Estimates for ideal, clean interfaces

crystal, theory, remark, result
tetragonal AgTaF6(001) on rhombohedral RbErS2(0001), estimated r2SCAN+rVV10, -, work per unit area to separate the interface into two free surfaces 0.64 J/m^2
cubic Na(100) on trigonal SrZn2As2(10-11), estimated r2SCAN+rVV10, this method failed a lab check: work of separation, work per unit area to separate the interface into two free surfaces 0.53 J/m^2
YSi(010) (CrB structure)–In(101) interface, estimated r2SCAN+rVV10, "this method has passed no lab check, and failed one on pairs that react", reversible work per unit area to separate the interface into two free surfaces 1.56 J/m^2
orthorhombic Ir3Si4(100) on orthorhombic PtGe(001), estimated r2SCAN+rVV10, -, work per unit area to separate the interface into two free surfaces 3.46 J/m^2
hexagonal Nb4AlC3(0001) on cubic AgCl(100), estimated r2SCAN+rVV10, this method failed a lab check: work of separation, work per unit area to separate the interface into two free surfaces 2.5 J/m^2
P-6m2 MoP(10-10) on F-43m BeS(110), estimated r2SCAN+rVV10, this method failed a lab check: work of separation, work per unit area to separate the interface into two free surfaces 0.33 J/m^2
hexagonal Mn5Ge3(10-10) on orthorhombic Si2N2O(110), estimated r2SCAN+rVV10, this method failed a lab check: work of separation, work per unit area to separate the interface into two free surfaces 1.68 J/m^2
Ca-terminated CaTiO3(010) (orthorhombic perovskite structure)–Ce(001) interface, estimated r2SCAN+rVV10, this method failed a lab check: a work of adhesion's change between two substrates, reversible work per unit area to separate the interface into two free surfaces 1.31 J/m^2